yttrium orthovanadate(031) surface (P2₁/c), from the bulk band edges by ML-HSE06 → E_vac − E_VBM 8.79 eV
Ta₂WO₈(101) surface (P1) by ML-r2SCAN → specific surface energy 0.85 J/m^2
RbSnH (P2₁/m) by ML-HSE06 → estimated energy band gap 0.95 eV
CaRuPdSi₂(110) surface (I4̄m2) by an ML model of the study of adsorption in HSE06+D4 (starting from r2SCAN's structures) → ΔE_H* (HSE06+D4) -0.74 eV
Ni₅Pt₆Ga (Immm) by ML-r2SCAN → shear elastic modulus 87 GPa
BiScO₄ (Cmmm), H interstitial by ML-HSE06 (remark: further charges may be stable) → (+/0) defect level above the top of the valence band 1.74 eV
CaNbRh(103) surface (P4/nmm) by ML-r2SCAN+rVV10 → specific surface energy 1.36 J/m^2
film of Fe(110) on TbN(100) by ML-r2SCAN+rVV10 (remark: this method failed a lab check) → interfacial work of separation 2.03 J/m^2
P63mc BeO(10-10) on P63/mmc MoSe2(0001), fit 2 by ML-r2SCAN+rVV10 with HSE06 band edges → barrier height for holes going from BeO to MoSe₂ -3.14 eV
Fd-3m ZnGa2O4(111) on Cmcm Ta3N5(001) by ML-r2SCAN+rVV10 (remark: this method failed a lab check) → interfacial work of separation 2.90 J/m^2
VBi₂S (Pmmn) by ML-rev-vdW-DF2 → formation energy from the elements -0.38 eV/atom
PtGaTe₄ (C2/m) by ML-r2SCAN+rVV10 → formation energy from the elements -0.29 eV/atom
amorphous Al65La23Ti12 oxide by ML-r2SCAN with HSE06's shift (remark: a learned potential made the glass; this method failed a lab check) → estimated Tauc band gap 4.63 eV
Ba₃Ca₃ZrAu₅ (P1̄) by ML-r2SCAN → plasma frequency 1.98 eV
iron(III) oxide(112̄6) surface (R3̄c) by ML-r2SCAN → specific surface energy 1.43 J/m^2
CeCr₄Al₈(101) surface (I4/mmm) by ML-r2SCAN → specific surface energy 1.63 J/m^2
amorphous Se67Ti33 oxynitride with 40% N by ML-HSE06 (remark: a learned potential made the glass) → estimated bandgap energy with band tails included 2.75 eV
Ca₂V₆Ni₄Pd₃O₂₄ (Fmm2) by ML-r2SCAN+rVV10 (remark: without LO-TO splitting) → highest Γ-point phonon frequency 921 cm^-1
La₀.₅Y₀.₅GaO₃/CaSnO₃ heterojunction, coherently strained to (001)-oriented NdScO₃ by an ML model of a dielectric-dependent hybrid+SOC (remark: this method failed a lab check) → barrier height for electrons going from La₀.₅Y₀.₅GaO₃ to CaSnO₃ -1.57 eV
InGa3N4 (I-42m) by ML-r2SCAN → B0 180 GPa
amorphous Sb8As11Te81 by ML-r2SCAN+D3 (remark: a learned potential made the glass) → ΔE_form 0.10 eV/atom
AgSb3 (Cmce) by ML-r2SCAN+rVV10 → estimated energy band gap 0.00 eV
amorphous Ga₀.₈₆Sr₀.₁₄O₁.₄₃ by ML-HSE06 (remark: a learned potential made the glass) → estimated bandgap energy with band tails included 4.18 eV
BaTiO₃/Ba₀.₅Ca₀.₅TiO₃ heterojunction, coherently strained to (001)-oriented Ba₀.₅Pb₀.₅TiO₃ by an ML model of a dielectric-dependent hybrid+SOC (remark: this method failed a lab check) → barrier height for electrons going from BaTiO₃ to Ba₀.₅Ca₀.₅TiO₃ 0.05 eV